ML-r2SCAN with HSE06 band edges gives W5Si3 on Si(001), with segregated In (remark: this method failed a lab check) an n-type barrier height of 0.59 eV.
ML-r2SCAN with HSE06 band edges predicts that Ni3Sc on N-terminated diamond (110) (remark: this method failed a lab check) has an n-type barrier height of 2.64 eV.
ML-r2SCAN with HSE06 band edges gives LaGe on SiGe(001) (remark: this method failed a lab check) an n-type barrier height of 0.46 eV.
ML-r2SCAN with HSE06 band edges predicts that Hf2Cu on H-terminated diamond (110) (remark: this method failed a lab check) has an n-type barrier height of 4.86 eV.
ML-r2SCAN with HSE06 band edges predicts that Pd3P on 4H-SiC(0001) (remark: this method failed a lab check) has an n-type barrier height of 1.49 eV.
ML-r2SCAN with HSE06 band edges gives YIn on c-BN(110) (remark: this method failed a lab check) an n-type barrier height of 2.67 eV.
ML-r2SCAN with HSE06 band edges predicts that HfN on Si (110) (remark: this method failed a lab check) has an n-type barrier height of 0.51 eV.
ML-r2SCAN with HSE06 band edges predicts that AuGa on O-terminated diamond (001) (remark: this method failed a lab check) has an n-type barrier height of 3.40 eV.
ML-r2SCAN with HSE06 band edges predicts that Tl on GaN (10-10) (remark: this method failed a lab check) has an n-type barrier height of 1.13 eV.
ML-r2SCAN with HSE06 band edges predicts that LaSe on GaN (0001) (remark: this method failed a lab check) has an n-type barrier height of 0.21 eV.
ML-r2SCAN with HSE06 band edges predicts that CoAl on AlGaN2 (000-1) (remark: this method failed a lab check) has an n-type barrier height of 1.18 eV.
ML-r2SCAN with HSE06 band edges predicts that Yb3Ge5 on InP(001) (remark: this method failed a lab check) has an n-type barrier height of 0.03 eV.
ML-r2SCAN with HSE06 band edges predicts that CuS2 on Ge (110) (remark: this method failed a lab check) has an n-type barrier height of 0.38 eV.
ML-r2SCAN with HSE06 band edges gives Pd2As on SiGe (001) (remark: this method failed a lab check) an n-type barrier height of 0.77 eV.
ML-r2SCAN with HSE06 band edges gives K on O-terminated diamond (001) (remark: this method failed a lab check) an n-type barrier height of 3.66 eV.
ML-r2SCAN with HSE06 band edges predicts that VNi3 on Si (110), with B segregation (remark: this method failed a lab check) has an n-type barrier height of 0.62 eV.